Estimated by a model fitted to DFT

estimated r²SCAN+rVV10 run on fluorite CaF₂(110) on top of orthorhombic Rh₂O₃(100) finished: work of separation = 1.2 J/m²
estimated r²SCAN+rVV10 run on chalcopyrite CuBS₂(101) on top of trirutile MgSb₂O₆(001) finished: work of separation = 1.2 J/m²